1. orthorhombic NpO2H [Cmc2_1]: ML-HSE06 n 2.1